A machine-learned model estimated all of the following values to approximate the stated functional; they are not calculations or measurements. Some random noise has been added.

Turning to a monovacancy with one S and two As substituted in its first shell in Si-I (remark: all defects neutral), the estimated HSE total vacancy-dopant binding energy amounts to 6.2 eV.
With estimated r²SCAN, the relaxed work of separation for an interface holding nitrogen at a dose of 9.1e14 cm^-2 between CuZn(110) and GaN(10-10) (remark: not checked against measurements) is 0.9 J m⁻².
Applied to iron replacing silicon next to sulfur replacing germanium (Fe_Si–S_Ge) in zinc-blende Si0.5Ge0.5 (an ordered alloy), estimated HSE gives the binding energy of the complex (energy cost of separating the pair) for neutral defects as 2.14 eV.
Estimated pair binding energy (positive = bound) for neutral pair from neutral constituents for Sb on N's site next to interstitial vanadium in wurtzite GaN (P63mc) (estimated HSE): 1.5 eV.
